Machine-learning estimates, not calculations

* F-43m ZnTe(110) on P2/c InNbO4(110): ML-r2SCAN+rVV10 ideal work of separation (W_sep) 0.55 J/m²
* γ-Li₃PO₄ (100)/monoclinic AlNbO₄ (201̄): ML-r2SCAN+rVV10 ideal work of separation (W_sep) 0.48 J/m²
* cubic CuI (110)/orthorhombic Y₃TaO₇ (100): ML-r2SCAN+rVV10 ideal work of separation (W_sep) 0.79 J/m²
* P6/mmm SrAg5(11-21) on I4/mmm TiH2(101): ML-r2SCAN+rVV10 ideal work of separation (W_sep) 1.44 J/m²
* tetragonal WSi₂ (001)/hexagonal Ti₂GaC (0001): ML-r2SCAN+rVV10 ideal work of separation (W_sep) 4.84 J/m²
* film of CuZn (110) on MnP-type IrSi (011): ML-r2SCAN+rVV10 (remark: this method has passed no lab check, and failed one on pairs that react) separation work 2.64 J/m²
* film of Au (001) on CrB-type VB (101): ML-r2SCAN+rVV10 (remark: this method has passed no lab check, and failed one on pairs that react) separation work 2.9 J/m²
* tetragonal NbTe₄ (111)/trigonal SrSb₂O₆ (112̄0): ML-r2SCAN+rVV10 (remark: this method failed a lab check: work of separation) ideal work of separation (W_sep) 0.89 J/m²
* CsCl-type LiTl (110)/cubic RhSi (110): ML-r2SCAN+rVV10 ideal work of separation (W_sep) 1.79 J/m²
* film of CuZn (110) on X1 oxyorthosilicate-type La₂SiO₅ (1̄01): ML-r2SCAN+rVV10 (remark: this method failed a lab check: a work of adhesion's change between two substrates) separation work 0.92 J/m²
* I4/mmm ZrH2(101) on Fm-3m ThO2(111): ML-r2SCAN+rVV10 (remark: this method failed a lab check: work of separation) ideal work of separation (W_sep) 0.87 J/m²
* film of Au (111) on rock salt-type LiF (110): ML-r2SCAN+rVV10 (remark: this method failed a lab check: a work of adhesion's change between two substrates) separation work 0.45 J/m²